LaMg3Ru (#62); ML-r²SCAN; unscreened Drude ħω_p: 2.8 eV
C13H8Cl2O (#37); ML-r2SCAN+rVV10; estimated direct band gap: 3.0 eV
La6Zn4FeCu2Ru2 (P-3m1); ML-r²SCAN; imaginary part of the interband dielectric function at 0.5 eV: 89
ScY4TaGe4 (#83); ML-r²SCAN; C11: 169 GPa
CsRbCeF6 (P-31c); ML-HSE06; estimated energy gap including spin-orbit interaction: 5.4 eV
CaScZnNbO6 (#4); ML-HSE06; estimated energy gap including spin-orbit interaction: 5.1 eV
Ca6Rh2Au (#162); ML-r²SCAN; N(E_F) including spin-orbit coupling: 0.51 per eV per atom
glassy ZnO-GeO2-SiO2 (molar ratio 47:32:21); ML-r2SCAN+rVV10 (remark: a learned potential made the glass); average bond length: 1.85 angstrom
Mg2Si7Pb6O25 (#62); ML-r2SCAN shifted to the HSE06 gap; n_c(589 nm): 1.9
Ti2VSi2 (#127); ML-r²SCAN; Debye temperature: 678 K
C18H17BrN2O2 (P-1); ML-r2SCAN + SOC; r2SCAN+SOC band gap: 2.6 eV
Ca4Bi2O(001) (I4/mmm)/ZrO2(100) (Pca21) junction; ML-r2SCAN+rVV10; interface dipole Δ: -0.3 eV
SnSbSe (#8); ML-r2SCAN+rVV10; maximum Drude plasma frequency: 1.6 eV
Zn3ScGaO6 (R3m); ML-r²SCAN; maximum longitudinal piezoelectric strain coefficient: 2 pC/N
Ra5Cd4As2 (P-3m1); ML-r2SCAN+D4; magnetization M: 0.00 Bohr magnetons per atom
Sc2Bi (I4/mmm); ML-r²SCAN; F_vib including zero-point energy at 200 K: -3 meV per atom